Neural-network predictions for real and hypothetical materials:

ML-DFT-r2SCAN gives Rh4Zn3Si (#166) a reflectivity at 550 nm of 50 %.